Values estimated by a neural network for materials that may not exist

Calculations on CaFe2O4-type Dy2BaS4 (T/K = 300) with ML-r2SCAN+rVV10 yield a percent of heat-carrying phonon scattering due to four-phonon processes of 4.58. With ML-r2SCAN, we obtain for K3LiSi8B4O24 (C2/c) a non-SOC r2SCAN band gap of 6.02 eV. With ML-r2SCAN, we obtain for CaHfCu2 (Fm-3m) an unscreened Drude plasma energy of 4.44 eV. Calculations on Pu2Ni2Sn (Pm) with ML-r2SCAN yield an ε″ (interband, 5 eV) of 8.6. With ML-r2SCAN, we obtain for Be2CaSi2O7 (Pmn21) a maximum shear piezoelectric charge constant of 8.1 pC/N. Calculations on C14H8Ti2N12Mo (P-1) with ML-r2SCAN+rVV10 yield a second-order elastic constant C13 of 14 GPa. Calculations on Bi4PO8Cl (P4/mmm) with ML-r2SCAN shifted to the HSE06 gap yield a direct-transition absorption onset at α = 10 × 10⁴ cm⁻¹ of 4.65 eV. With ML-r2SCAN, we obtain for RaPdCuSn2 (P4/nmm) a light transmittance τv of a 10 nm layer of 43.8 %.